Sn5Ni (C2/m, #12) / ML-r2SCAN / spin polarization of the current 15 %
BaNiRhZn (R3m) / ML-r2SCAN / spin polarization of the current 18 %